Task: estimate the ML-HSE06 result for the (1 0 5) chalcopyrite AgAlTe2 surface (from the bulk band edges).
Answer: E_vac − E_VBM 5.6 eV